Machine-learning estimates, not calculations

ZrO2, B_i^-1, tetragonal; estimated r2SCAN; long-range migration barrier 1.59 eV
SiC, O_Si + V_Si complex in the -1 charge state, 3C; estimated r2SCAN; migration energy 4.9 eV
GeO2 (P3121), migration of interstitial Ag, α-quartz, charge +2; ML-estimated r2SCAN; migration enthalpy 0.23 eV
rock-salt MgO, interstitial Ti atoms in charge state +1; ML-estimated HSE06; migration barrier 1.32 eV